Estimates for ideal, clean interfaces

Compound & Theory & Remark & Ideal work of separation (W$_{sep}$) [J/m2] \\
\hline
P4/mmm NbRu(110)/Pnma GeS(100) interface & ML-predicted r2SCAN+rVV10 & this method failed a lab check: work of separation & 2.27 \\
I4$_1$/amd YSi$_2$(001)/Cmcm ScGe(010) interface & ML-predicted r2SCAN+rVV10 & - & 2.22 \\
Fm$\bar{3}$m Mg$_2$Si(110)/Pnma NdRhO$_3$(100) interface & ML-predicted r2SCAN+rVV10 & - & 2.97 \\
P6/mmm TaB2(10-11) on Pm-3m FeNi3(110) & ML-predicted r2SCAN+rVV10 & - & 3.81 \\